crystal & space group & theory & refractive index at 589 nm \\
\hline
Mg2AlIn2GaO8 & R3 & ML-r2SCAN shifted to the HSE06 gap & 1.88 \\